Neural-network predictions for known or invented materials.

K6H2ClF3 (C2/m) / ML-r²SCAN+rVV10 shifted to the HSE06 gap / Abbe coefficient 37.7
MnZn₆ (C2/m, no. 12) / ML-r²SCAN / energy change from FM to the most stable non-FM ordering -32 meV per magnetic atom
MnTi₃In₄O₁₂ (C2/c, no. 15) / ML-r²SCAN+U+rVV10 / max. atomic moment 4.2 Bohr magnetons
Ca2TiMoS6 (Cccm) / ML-r²SCAN+U shifted to the HSE06 gap / refractive index at 589 nm 2.94
Tc₉Au₂In (P4/mmm, no. 123) / ML-r²SCAN / min. plasma freq. 3.35 eV
Ba₂Ni₂Ir (R3̄m, no. 166) / ML-r²SCAN+rVV10 / N(EF) including spin-orbit coupling 0.578 per eV per atom
C14H10FeN6O4 (Cc) / ML-r²SCAN+rVV10 / predicted Eg^dir 1.31 eV
Rb₄LiCu₃F₁₂ (I4/mmm, no. 139) / ML-r²SCAN / conduction-band effective mass parallel to the ab plane 0.88 mₑ
ZnH₆Se₃N₁₁ (P2₁/m, no. 11) / ML-r²SCAN + spin-orbit coupling / spin splitting ΔEVB 0.00 meV
Al₃Ir₂Ga₄ (C2/m, no. 12) / ML-r²SCAN / −Re(ε)/Im(ε) at a wavelength of 633 nm 0.02
RbCuSe₄ (P2₁2₁2₁, no. 19) / ML-r²SCAN+rVV10 and r²SCAN / maximum longitudinal piezoelectric voltage coefficient g33* 39 mV m/N
Li₃SnB₅O₁₀ (Imma, no. 74) / ML-r²SCAN and HSE06 / elastic constant C44 40.1 GPa
Na₂TlNbS₄ (P1̄, no. 2) / ML-r²SCAN+rVV10 shifted to the HSE06 gap / threshold energy for direct absorption of 1 per micrometer 2.74 eV
V₈RhCu₃ (I4₁/a, no. 88) / ML-r²SCAN / imaginary part of the interband dielectric function at 1.25 eV 46.3
ScCu₂Pd (P6₃/mmc, no. 194) / ML-r²SCAN / smallest eigenvalue of the unscreened plasma frequency tensor 3.99 eV
Mg₃HfCu₈ (R3m, no. 160) / ML-r²SCAN / Fermi-level density of states 0.515 per eV per atom